Properties predicted by machine learning for materials that may not exist (not calculations):

Crystal; Space group; Theory; Lowest plasmon energy [eV]
Ca2ScAlRu2; P4/mmm, tetragonal; ML-r2SCAN meta-GGA; 11.5
Mg8ZnGa2; C2/m; ML-r2SCAN meta-GGA; 12.0
TiMoSi; Pnma, orthorhombic; ML-r2SCAN meta-GGA; 20.6
Sr2Mg6Sc2FeRh2; P-3m1, trigonal; ML-r2SCAN meta-GGA; 10.8
Ca4Pd3Au; Pmm2, orthorhombic; ML-r2SCAN meta-GGA; 7.5
Ca6ScZn3Ni3; Pmm2, orthorhombic; ML-r2SCAN meta-GGA; 10.5
WAu4Ru; Cmmm; ML-r2SCAN meta-GGA; 16.0
MnCo2In2; Immm, orthorhombic; ML-r2SCAN meta-GGA; 13.5
La3Ni2Ir2Ge4; Immm, orthorhombic; ML-r2SCAN meta-GGA; 14.4
La3Ni30Ag2Pd; P2/m, monoclinic; ML-r2SCAN meta-GGA; 9.5
BaCu6Fe2; P4/mmm, tetragonal; ML-r2SCAN meta-GGA; 9.8
Sc2Hf2Zr3; C2/m, monoclinic; ML-r2SCAN meta-GGA; 13.1
Nb5TiRh6; Cmmm, orthorhombic; ML-r2SCAN meta-GGA; 10.8
Mn2Al10Ni9Ag3; Cmmm, orthorhombic; ML-r2SCAN meta-GGA; 16.5
Gd2Co4IrOs3C2; Pm, monoclinic; ML-r2SCAN meta-GGA; 16.8
ZrCuZnIn; P4mm, tetragonal; ML-r2SCAN meta-GGA; 13.8
LaIrSb; P213; ML-r2SCAN meta-GGA; 13.5
VRh6La5; Cmmm, orthorhombic; ML-r2SCAN meta-GGA; 10.6
ScMo5; C2/m; ML-r2SCAN meta-GGA; 11.1
La2Al2Sn3; C2/m, monoclinic; ML-r2SCAN meta-GGA; 13.0
Ba4Ca18Si5Sn2Pd3; Cmcm, orthorhombic; ML-r2SCAN meta-GGA; 10.5
Y3Cu2Au; Pnnm, orthorhombic; ML-r2SCAN meta-GGA; 12.2
Zr3Pt2Y3; P-62m, hexagonal; ML-r2SCAN meta-GGA; 13.3
LaCuGe2; Cmcm, orthorhombic; ML-r2SCAN meta-GGA; 14.3